Surrogate-model predictions

film of HfGe$_{2}$(010) on CrSi$_{2}$(10$\bar{1}$0); ML-predicted r²SCAN+rVV10 (remark: this method failed a lab check: work of separation); work of separation per unit area: 3.33 J/m2